Q: What does ML-DFT-r2SCAN give for NdInO₃ perovskite?
A: The static dielectric constant is 21.7.